Machine-learning estimates, not calculations

## bixbyite In₂O₃ [Ia3̄, #206], fluorine–sodium defect pair (Fᵢ–Na_In)
ML-HSE06 results
binding energy of the complex (energy cost of separating the pair) for Na_In′′ + Fᵢ′ ⇌ (Na_In–Fᵢ)′′′: -0.39 eV

## Ge, chlorine–yttrium defect pair (Clᵢ–Y_Ge)
ML-HSE06 results
binding energy of the complex (energy cost of separating the pair) for E_F at the CBM: 0.72 eV

## alpha-quartz SiO2 [P3221], interstitial C next to interstitial F
surrogate HSE06 results
binding energy of the complex (energy cost of separating the pair) for E_F at the CBM: -0.64 eV

## wurtzite GaN [P63mc], Sn on Ga's site next to interstitial N
surrogate HSE06 results
binding energy of the complex (energy cost of separating the pair) for neutral pair from neutral constituents: 1.28 eV

## MgO, chlorine–vacancy defect pair (Clᵢ–v_O)
ML-estimated HSE06 results
binding energy of the complex (energy cost of separating the pair) for v_O× + Clᵢ× ⇌ (v_O–Clᵢ)×: 1.91 eV

## wurtzite ZnO [P63mc], P on Zn's site next to interstitial Co
ML-predicted HSE06 results
binding energy of the complex (energy cost of separating the pair) for P_Zn• + Coᵢ• ⇌ (P_Zn–Coᵢ)••: -0.19 eV

## polar orthorhombic HfO₂ [Pca2₁, #29], tungsten–tungsten defect pair (W_Hf–W_Hf)
estimated HSE06 results
binding energy of the complex (energy cost of separating the pair) for W_Hf′′′ + W_Hf′ ⇌ (W_Hf–W_Hf)′′′′: 0.34 eV

## GaAs, sodium–magnesium defect pair (Na_Ga–Mg_Ga)
surrogate HSE06 results
binding energy of the complex (energy cost of separating the pair) for E_F at the VBM: 0.33 eV

## HfZrO₄ [Pc, #7], hafnium–chromium defect pair (Hfᵢ–Crᵢ), an ordered alloy
ML-HSE06 results
binding energy of the complex (energy cost of separating the pair) for Crᵢ•• + Hfᵢ•••• ⇌ (Crᵢ–Hfᵢ)••••••: -0.68 eV

## 4H-SiC [P6₃mc, #186], tungsten–chlorine defect pair (W_Si–Cl_C)
ML-HSE06 results
binding energy of the complex (energy cost of separating the pair) for Cl_C••• + W_Si• ⇌ (Cl_C–W_Si)••••: -0.8 eV

## CaF2 [Fm-3m], Na on Ca's site next to Sc on Ca's site
ML-HSE06 results
binding energy of the complex (energy cost of separating the pair) for neutral pair from neutral constituents: 7.47 eV

## CuAu-type InGaAs₂, nitrogen–hydrogen defect pair (Nᵢ–Hᵢ), an ordered alloy
ML-predicted HSE06 results
binding energy of the complex (energy cost of separating the pair) for Hᵢ• + Nᵢ′ ⇌ (Hᵢ–Nᵢ)×: 1.58 eV

## monoclinic ZrO₂ [P2₁/c, #14], hafnium–calcium defect pair (Hf_Zr–Ca_Zr)
ML-predicted HSE06 results
binding energy of the complex (energy cost of separating the pair) for E_F at the CBM: 0.02 eV

## 2H-MoS2 [P63/mmc], Al on Mo's site next to interstitial Cu
ML-estimated HSE06 results
binding energy of the complex (energy cost of separating the pair) for Al_Mo′ + Cuᵢ• ⇌ (Al_Mo–Cuᵢ)×: 0.76 eV

## monoclinic Ga₂O₃, chromium–strontium defect pair (Crᵢ–Sr_Ga)
ML-HSE06 results
binding energy of the complex (energy cost of separating the pair) for Sr_Ga′ + Crᵢ• ⇌ (Sr_Ga–Crᵢ)×: 0.57 eV

## C [Fd-3m], Mg on C's site next to Te on C's site
ML-estimated HSE06 results
binding energy of the complex (energy cost of separating the pair) for Mg_C× + Te_C•• ⇌ (Mg_C–Te_C)••: 4.25 eV

## InP, carbon–gallium defect pair (Cᵢ–Ga_P)
ML-HSE06 results
binding energy of the complex (energy cost of separating the pair) for Ga_P• + Cᵢ• ⇌ (Ga_P–Cᵢ)••: 1.22 eV

## GaP, tellurium–carbon defect pair (Te_P–C_Ga)
estimated HSE06 results
binding energy of the complex (energy cost of separating the pair) for C_Ga× + Te_P• ⇌ (C_Ga–Te_P)•: 0.65 eV

## bixbyite Sc₂O₃, zirconium–niobium defect pair (Zr_Sc–Nb_Sc)
surrogate HSE06 results
binding energy of the complex (energy cost of separating the pair) for E_F at midgap: -0.35 eV

## h-BN [P63/mmc], Be on B's site next to La on B's site
surrogate HSE06 results
binding energy of the complex (energy cost of separating the pair) for neutral pair from neutral constituents: 2.08 eV

## beta-Si3N4 [P63/m], B on Si's site next to interstitial Na
ML-HSE06 results
binding energy of the complex (energy cost of separating the pair) for neutral pair from neutral constituents: 5.47 eV

## zinc-blende GaSb [F-43m], Y on Ga's site next to Zn on Ga's site
estimated HSE06 results
binding energy of the complex (energy cost of separating the pair) for E_F at the CBM: 0.01 eV

## Si, chromium–selenium defect pair (Crᵢ–Se_Si)
surrogate HSE06 results
binding energy of the complex (energy cost of separating the pair) for Se_Si× + Crᵢ× ⇌ (Se_Si–Crᵢ)×: 0.98 eV

## sapphire (Al₂O₃), manganese–vacancy defect pair (Mnᵢ–v_O)
ML-predicted HSE06 results
binding energy of the complex (energy cost of separating the pair) for v_O•• + Mnᵢ•••• ⇌ (v_O–Mnᵢ)••••••: -2.27 eV

## AlN, iodine–gallium defect pair (I_N–Ga_N)
estimated HSE06 results
binding energy of the complex (energy cost of separating the pair) for Ga_N′′ + I_N× ⇌ (Ga_N–I_N)′′: 0.84 eV

## CdTe, lanthanum–beryllium defect pair (La_Cd–Be_Cd)
ML-HSE06 results
binding energy of the complex (energy cost of separating the pair) for E_F at midgap: 0.17 eV

## zircon (ZrSiO₄), titanium–iron defect pair (Ti_Si–Fe_Zr)
estimated HSE06 results
binding energy of the complex (energy cost of separating the pair) for Fe_Zr• + Ti_Si× ⇌ (Fe_Zr–Ti_Si)•: 0.28 eV

## tungstenite (WS₂) [P6₃/mmc, #194], lithium–selenium defect pair (Liᵢ–Se_S)
ML-HSE06 results
binding energy of the complex (energy cost of separating the pair) for Se_S× + Liᵢ• ⇌ (Se_S–Liᵢ)•: -0.09 eV

## InGaZnO₄ [P2/m, #10], tungsten–phosphorus defect pair (W_Zn–P_Ga), an ordered alloy
ML-HSE06 results
binding energy of the complex (energy cost of separating the pair) for P_Ga× + W_Zn• ⇌ (P_Ga–W_Zn)•: 0.32 eV

## zincblende SiGe, phosphorus–magnesium defect pair (P_Ge–Mg_Ge), an ordered alloy
estimated HSE06 results
binding energy of the complex (energy cost of separating the pair) for E_F at the CBM: 0.76 eV